Surrogate-model predictions

Calculations on cubic AcH2 (110)/A15 Nb3Au (110) with surrogate r2SCAN+rVV10 yield a work of separation of 2.13 J m-2.
With surrogate r2SCAN+rVV10, we obtain for Fm-3m HoS(100) on P63/mmc WS2(0001) (remark: this method failed a lab check: work of separation) a work of separation of 0.8 J m-2.
With surrogate r2SCAN+rVV10, we obtain for trigonal Ti2O (10-10)/chalcopyrite MgGeP2 (001) (remark: this method failed a lab check: work of separation) a work of separation of 3.41 J m-2.
With surrogate r2SCAN+rVV10, we obtain for P63/mmc V2AlC(0001) on I-42d SiO2(110) (remark: this method failed a lab check: work of separation) a work of separation of 2.72 J m-2.
With surrogate r2SCAN+rVV10, we obtain for tetragonal Mn2Au (001)/cubic HfRu (111) a work of separation of 4.03 J m-2.
With surrogate r2SCAN+rVV10, we obtain for Fm-3m TiC(100) on I4/mmm TaNi2(001) a work of separation of 4.57 J m-2.
With surrogate r2SCAN+rVV10, we obtain for a film of RuAl (110) on AlF3 (10−10) (rhombohedral trifluoride structure) (remark: this method failed a lab check: a work of adhesion's change between two substrates) a work of separation of 0.98 J m-2.
With surrogate r2SCAN+rVV10, we obtain for cubic NbRuSb (110)/hexagonal AlN (11-20) a work of separation of 2.01 J m-2.
With surrogate r2SCAN+rVV10, we obtain for R-3m PdCoO2(01-12) on Cmcm NiB(010) a work of separation of 1.96 J m-2.
Calculations on hexagonal MoP (10-10)/trigonal MgO2H2 (0001) with surrogate r2SCAN+rVV10 (remark: this method failed a lab check: work of separation) yield a work of separation of 0.43 J m-2.
With surrogate r2SCAN+rVV10, we obtain for body-centered cubic V (110)/rosiaite-type PbSb2O6 (10-11) (remark: this method failed a lab check: work of separation) a work of separation of 4 J m-2.
Calculations on cubic Mo3Si (100)/rhombohedral Bi2Se3 (0001) with surrogate r2SCAN+rVV10 (remark: this method failed a lab check: work of separation) yield a work of separation of 2.3 J m-2.